Estimated by a model fitted to DFT

Within surrogate r2SCAN+rVV10, hexagonal LiNbO$_2$(0001)/cubic KI(110) is found to have an ideal work of separation of 0.4 J m-2.
Within surrogate r2SCAN+rVV10, orthorhombic TlI(111)/orthorhombic Sr$_2$Nb$_2$O$_7$(010) is found to have an ideal work of separation of 0.3 J m-2.
Within surrogate r2SCAN+rVV10, rhombohedral KPrO$_2$(10$\bar{1}$4)/tetragonal Cu$_2$WS$_4$(001) is found to have an ideal work of separation of 0.5 J m-2.
Within surrogate r2SCAN+rVV10, cubic MgCu$_2$(110)/tetragonal Ta$_5$Ge$_3$(110) is found to have an ideal work of separation of 3.5 J m-2.